Surrogate-model predictions for real and hypothetical materials (not first-principles results):

ML-DFT-r2SCAN run on tetragonal Ga2NiPt11Sb2W2 (P4/mmm) finished: reflectance at 650 nm = 62.4 %
ML-r2SCAN+rVV10 run on tetragonal GeNSnSr2 (P4/mmm) finished: reflectance at 650 nm = 56.7 %
ML-DFT-r2SCAN run on orthorhombic ordered Sn0.5Si0.5Sb (Ima2) finished: reflectance at 650 nm = 61.1 %
ML-DFT-r2SCAN run on rhombohedral B2Co2Pr (R-3m) finished: reflectance at 650 nm = 52.6 %
ML-DFT-r2SCAN run on tetragonal Ba4Cu3La2Ni (P-4m2) finished: reflectance at 650 nm = 54.2 %
ML-DFT-r2SCAN run on trigonal Al2HfRh3Zr2 (P3m1) finished: reflectance at 650 nm = 41.0 %
ML-DFT-r2SCAN run on tetragonal Er2Ge4Hf3 (P4_12_12) finished: reflectance at 650 nm = 46.1 %
ML-DFT-r2SCAN run on orthorhombic Sc2SeSn (Pmmn) finished: reflectance at 650 nm = 46.9 %
ML-DFT-r2SCAN run on orthorhombic As3AuBa2 (Fmmm) finished: reflectance at 650 nm = 41.6 %
ML-DFT-r2SCAN run on hexagonal As3Li5Pd6SiSn3 (P-62m) finished: reflectance at 650 nm = 53.1 %
ML-DFT-r2SCAN run on hexagonal Ge2Mn3SiZr3 (P-62m) finished: reflectance at 650 nm = 53.1 %
ML-DFT-r2SCAN run on orthorhombic Be6HPd5 (Cmmm) finished: reflectance at 650 nm = 66.2 %